Calculated results with some random noise added

formula  space group  case  theory  (0/-2) level measured from the valence band maximum [eV]
monoclinic HfO2  P21/c  Si on Hf's site next to Si on Hf's site  approximate HSE06  4.48